Rough figures, taken from calculations and perturbed at random.

Approximate r²SCAN puts the migration barrier (within the (0 0 1) plane) for Cl migration by the interstitial mechanism in La2O3 (P-3m1, hexagonal, charge -1) (remark: In r2SCAN a form with the displaced host atom further from the guest, or the host further rearranged, lies up to 0.4 eV below the lowest compact form) at about 0.8 eV.
Approximate r²SCAN | the fluorine-yttrium pair (F_O–Y_Zr) in ordered Hf0.5Zr0.5O2 (Pc, monoclinic, alloy with ordered site occupancy) | lowest energy found relative to the nearest pair (charge 0, 4.75 Å apart) | about 0.14 eV
The predicted conduction offset (film less substrate) for Fd-3m La2Hf2O7(110) on I-42d CuGaSe2(110), using approximate r²SCAN+rVV10 with HSE06 band edges, is about 2.40 eV.
In this work, the lowest energy found relative to the nearest pair (charge -1, 3.85 Å apart) for La on Al's site next to Zn on Al's site in α-Al2O3 (R-3c) at the approximate r²SCAN level is about -0.14 eV.
This section concerns wide sample 7 of the Se-doped a-Ti0.50(Si,Ge)0.50/Si0.5Ge0.5 junction (dopant in place of Ge at film site 12, 4 Ti + 2 Ge coordination), whose shift of the electron barrier in approximate r²SCAN (Ansatz, on VASP's structure) is -0.1 eV.
If you need the upper bound on the migration barrier (within the (0 1 0) plane) for As_i migration in polar orthorhombic HfO2 (Pca2_1, orthorhombic, +5 charge state), approximate r²SCAN gives about 2.8 eV.
For Pd-doped Ru at 500 K, the segregation energy at the deepest site expected from approximate r²SCAN is -0.77 eV.
Approximate r²SCAN puts the migration barrier (along [0 1 0]) for vanadium migration by the interstitial mechanism in InGaZnO4 (P2/m, ordered crystalline, charge +2, unpaired electrons: 3) (remark: In r2SCAN a form with the displaced host atom further from the guest, or the host further rearranged, lies up to 0.3 eV below the lowest compact form; At the lowest form or the saddle a carrier is only weakly bound, and spreads over much of the supercell) at 1.1 eV.
[approximate r²SCAN] The segregation energy per defect for the Cu Σ17(530) GB with interstitial C at site 2 and substitutional O at the small-volume site is about -0.8 eV.
Within the approximate r²SCAN approximation, the segregation energy at the deepest site for N-doped Al at 700 K takes the value -0.36 eV.
In this work, the segregation energy (from the interior of GaAs) for S in place of As or P at the interface of In0.5Ga0.5P on GaAs(001) (1.56×10¹⁴ per cm²) at the approximate r²SCAN level is -0.26 eV.
For a system consisting of the Si0.5Ge0.5/amorphous Ti0.50(Si,Ge)0.50 interface (sample 1) with P in place of Si at site 1 of layer 3 (neighboring atoms: 2 Ge and 2 Si), the approximate HSE06 (VASP, unrelaxed, k points: 4) shift of the electron barrier is about -0.71 eV.
If you need the electron barrier for P4/mmm BaNb4O6(001) on P-4m2 AlGaAs2(100) [zincblende (110)] (remark: this method failed a lab check: a barrier's change between two metals on one substrate), approximate r²SCAN+rVV10 with HSE06 band edges gives 1.47 eV.
When La_i migration in diamond-cubic C (Fd-3m, cubic, +3 charge state) (remark: In r2SCAN, with 2 unpaired electrons, a form that isn't compact lies up to 1.6 eV below the one that the barrier counts from) is treated with approximate r²SCAN, the migration barrier (in all three dimensions) is about 3.23 eV.
Approximate r²SCAN segregation energy (from the interior of In0.25Ga0.75As) for the Bi-on-As substitutional defect at the interface of In0.25Ga0.75As on (001)-oriented GaAs (areal density 1.56 × 10¹⁴ cm⁻²): -0.08 eV.
Result for F on O's site next to a vacancy of O in ZrSiO4 (I41/amd), approximate HSE06 level, binding energy (positive if they attract) (Fermi level at mid-gap): about 0.23 eV.
Entry for Al on Ti's site next to a vacancy of Sr in tetragonal SrTiO3 (I4/mcm) (remark: sensitive to the host's soft mode; the perfect host can distort, which the reference lacks; the host may rearrange around Al_Ti–v_Sr(0); the host may rearrange around v_Sr(0)): approximate HSE06 binding energy (positive if they attract) (between neutral defects) = 0.6 eV.
